Learned estimates of DFT results for possibly hypothetical materials (not simulated directly)

Formula  Symmetry  Method  TD [K]
monoclinic Sn₅Te₄W₅S₈  No. 12  ML-r2SCAN+rVV10  212
IrSnP  P21  ML-DFT-r2SCAN  342
tetragonal Ru₄LaRbAs₄  No. 123  ML-DFT-r2SCAN  279
In2GeSe  P3m1  ML-DFT-r2SCAN  214
trigonal Pt₇La₅Sr₂₁  No. 156  ML-DFT-r2SCAN  136
rhombohedral Rh₆In₇Mn₁₅Ti₅  No. 160  ML-DFT-r2SCAN  339
orthorhombic Ce₄As₃Te  No. 47  ML-r2SCAN+rVV10  271
trigonal Mo₂Co₂Mn₄TaMg₃  No. 157  ML-DFT-r2SCAN  405